Estimates only: a machine-learned model predicted what each named method would give, and no value below is a calculation or measurement. Some random noise has been added.

For the complex binding energy (neutral defects, energy cost of separating the pair) of a pair made of vanadium in an interstitial position and Zr at a substitutional site in diamond-cubic germanium (#227), ML-estimated HSE06 hybrid DFT yields 1.64 eV.
For a Bi-on-Si substitution complexed with a Sc-on-Si substitution (Bi(Si)–Sc(Si)) in zincblende Si0.5Ge0.5 (chemically ordered alloy), ML-estimated HSE06 hybrid DFT gives the binding energy (positive if they attract) (between neutral defects) as about 0.85 eV.
The value we adopt for the ML-estimated HSE06 hybrid DFT interstitial detachment energy (cost of moving the added interstitial far from the cluster, all species neutral) of the dopant-decorated vacancy Al2V in diamond-cubic Ge (Fd-3m) after capturing an extra nickel atom between lattice sites is 2.58 eV.
Q: What is the ML-estimated HSE06 hybrid DFT binding energy (positive if they attract) (between neutral defects) for the Cu-vacancy pair (Cu_i–V_Ge) in zinc-blende Si0.5Ge0.5 (F-43m, cubic, an ordered alloy)? A: 3.2 eV.
ML-estimated HSE06 hybrid DFT association energy for neutral pair from neutral constituents (> 0 is attractive) for a gallium atom occupying a germanium lattice site adjacent to a lithium atom occupying a germanium lattice site in zincblende SiGe (an ordered alloy): about 0.4 eV.
For a system consisting of an extra sulfur atom between lattice sites attached to a vacancy decorated with four Bi on adjacent substitutional sites in diamond cubic Si (Fd-3m), the ML-estimated HSE06 hybrid DFT attachment energy (one extra neutral interstitial joining a neutral cluster, positive if bound) is 0.4 eV.
